Estimated by a model fitted to DFT

At the surrogate r2SCAN level, In atom at an interstitial site with charge +1 in ZrO2 (tetragonal) shows a migration barrier of 1.45 eV.
According to estimated HSE06, vacancy-mediated lutetium diffusion in Al2O3 (space group C2/m) (θ-phase, on Al's site, paired with a vacancy of Al, charge -3) has a migration barrier of 2.74 eV.
At the surrogate HSE06 level, the first-neighbour pair formed by one Zr atom in place of a host Hf atom and substitutional P on the Hf site in monoclinic HfO2 shows a binding energy of the -1 complex of 0.05 eV.
According to ML-predicted HSE06, a Sc atom occupying a Ti site paired with an extra, interstitial Mn atom in tetragonal SrTiO3 has a binding energy (positive if they attract) (Fermi level at the conduction band's bottom) of 0.01 eV.
According to estimated HSE06, the Ag_Y-Zr_Y complex in cubic Y2O3 has a binding energy of the pair in charge state 0 of 0.49 eV.
At the estimated HSE06 level, C migration by the vacancy mechanism in In2O3 (space group Ia-3) (bixbyite, on O's site, paired with a vacancy of O, charge 0) shows a migration barrier of 1.96 eV.
According to ML-estimated HSE06, Ga substituting for Si immediately neighbouring Se substituting for Si in c-Si has a binding energy (positive if they attract) (Ga_Si(-1) + Se_Si(+1) → Ga_Si–Se_Si(0)) of 0.99 eV.
According to ML-estimated HSE06, Bi in interstitial configuration, q = +5 in AlN (space group P63mc) (wurtzite) has a rate-limiting migration barrier of 2.7 eV.
At the surrogate HSE06 level, silicon at a phosphorus site next to strontium replacing a gallium atom in zinc-blende GaP (remark: shallow levels aren't counted) shows a transition level for 0/-1 relative to the VBM of 0.61 eV.
At the ML-HSE06 level, rhenium replacing a gallium atom paired with yttrium in place of one gallium atom in wurtzite GaN shows a binding energy (positive if they attract) (Re_Ga(-1) + Y_Ga(0) → Re_Ga–Y_Ga(-1)) of 0.21 eV.
At the ML-estimated r2SCAN level, interstitial Co [+3] in CaF2 (space group Fm-3m) (fluorite-type) shows a migration barrier of 2.38 eV.
At the surrogate HSE06 level, the Cr interstitial carrying total charge +1 in wurtzite BeO shows a migration barrier of 1.38 eV.
At the ML-estimated HSE06 level, the nearest-neighbour pair of Pt substituting for Ge and the H_i defect in α-Ge shows a stabilization energy of the pair in Pt_Ge(0) + H_i(-1) → Pt_Ge–H_i(-1) of 1.47 eV.
According to ML-estimated HSE06, the Be_i defect paired with the Al_In substitutional defect at nearest-neighbour distance in zinc-blende InP has a binding energy of the complex formed via Al_In(0) + Be_i(+2) → Al_In–Be_i(+2) of 0.09 eV.
According to estimated HSE06, Fe interstitial in the +2 charge state in TiO2 (space group I41/amd) (anatase) has a long-range migration barrier of 0.84 eV.
At the ML-estimated HSE06 level, a complex of interstitial Fe and interstitial O in α-quartz SiO2 shows a binding energy (positive if they attract) (between neutral defects) of 3.37 eV.
At the ML-HSE06 level, Mg on the Ga site beside Ca at a Ga site in zinc-blende GaAs (space group F-43m) (remark: shallow levels aren't counted) shows a transition level above valence band (0/-1) of 0.07 eV.
At the ML-HSE06 level, a complex of the O vacancy and Si at a site normally held by Sn at nearest-neighbour separation in rutile SnO2 shows a binding energy (positive if they attract) (between neutral defects) of 0.13 eV.
According to estimated r2SCAN, interstitially diffusing Cu [+2] in SiC (3C) has a diffusion barrier of 1.9 eV.
According to ML-DFT-r2SCAN, vanadium migration by the vacancy mechanism in TiN (space group Fm-3m) (rock-salt, on N's site, paired with a vacancy of N) has a migration barrier of 3.81 eV.
According to ML-HSE06, Ga on Si's site next to N on Si's site in β-Si3N4 (remark: shallow levels aren't counted) has a position of the +1/0 level above the VBM of 0.64 eV.
According to ML-estimated HSE06, the Sc-on-La substitution and one H atom in an interstitial position side by side in A-La2O3 has an energy gain upon Sc_La(0) + H_i(+1) → Sc_La–H_i(+1) of 0.43 eV.
At the ML-predicted r2SCAN level, the -2 state of interstitial S atoms in Sc2O3 (bixbyite) shows a rate-limiting migration barrier of 1.88 eV.
At the ML-HSE06 level, Ti substituting for W directly beside the V_Se defect in bulk 2H-WSe2 shows a binding energy (positive if they attract) (Fermi level at mid-gap) of 0.28 eV.